ML-r²SCAN+rVV10 with HSE06 band edges gives LaMg<sub>3</sub>(110) on AgAlTe<sub>2</sub>(103) (remark: this method failed a lab check) a φ<sub>Bn</sub> of 0.84 eV.
ML-HSE06 hybrid DFT gives K3Ho2Zn12P19 in P2/m an optical permittivity ε<sub>opt</sub> of 9.2.
ML-r²SCAN+rVV10 gives Zr3Ta2Ge3 in P63mc a bulk elastic modulus of 161 GPa.
ML-HSE06 + SOC predicts that the In<sub>0.3125</sub>Al<sub>0.5625</sub>Ga<sub>0.125</sub>Sb–AlGaSb (Al fraction 0.3125) heterointerface, strained to CdS<sub>0.1875</sub>Te<sub>0.8125</sub> (110) (remark: this method failed a lab check) has a conduction band offset of the second layer with respect to the first layer of -0.31 eV.
ML-r2SCAN meta-GGA gives Ga4 La2 O9 in Pbam an ε<sub>elec</sub> from r2SCAN of 3.81.
ML-r2SCAN meta-GGA predicts that the Zn<sub>3</sub>Mn/a-HfO<sub>2</sub> interface, with 4.5 interfacial O atoms per nm² (remark: a learned potential made the glass; this method failed a lab check) has an effective work function of 4.40 eV.
ML-r2SCAN meta-GGA predicts that the (10-11) surface of HfTi2 in P6/mmm has an E<sub>vac</sub> − E<sub>F</sub> of 3.92 eV.
ML-r²SCAN+rVV10 predicts that the Cu(001)/rock salt-type TiN(110) interface (remark: this method failed a lab check) has a work of separation (WoS) of 2.79 J m⁻².
ML-r²SCAN+rVV10 predicts that a (10-14)-oriented Bi4 Te2 Y1 surface in R-3m has a γ<sub>surf</sub> of 0.41 J m⁻².
ML-r²SCAN+rVV10 gives Pbcn MgNb2O6(100) on P-6m2 InSe(0001) (remark: this method failed a lab check) a work of interfacial separation of 0.41 J m⁻².
ML-r2SCAN meta-GGA gives Ge4 Mn1 W1 in C222 a predicted bandgap energy of 0.00 eV.
ML-r2SCAN meta-GGA gives a (010)-oriented Mo2 S4 W1 surface in P-1 a γ<sub>surf</sub> of 0.42 J m⁻².